Surrogate-model predictions

{"formula": "Al(111) deposited on B₂O₃(011̄1)", "xc": "surrogate r2SCAN+rVV10", "remark": "this method failed a lab check: a work of adhesion's change between two substrates", "ideal work of separation [J m⁻²]": 0.26}
{"formula": "CoSi₂(111) (Fm3̄m)/Tb(0001) (P6₃/mmc)", "xc": "surrogate r2SCAN+rVV10", "ideal work of separation [J m⁻²]": 4}
{"formula": "Ru(0001) (P6₃/mmc)/CdS(101̄0) (P6₃mc)", "xc": "surrogate r2SCAN+rVV10", "remark": "this method failed a lab check: work of separation", "ideal work of separation [J m⁻²]": 1.77}
{"formula": "BaPd(010) (Cmcm)/FeSe₂(001) (Pnnm)", "xc": "surrogate r2SCAN+rVV10", "remark": "this method failed a lab check: work of separation", "ideal work of separation [J m⁻²]": 1.29}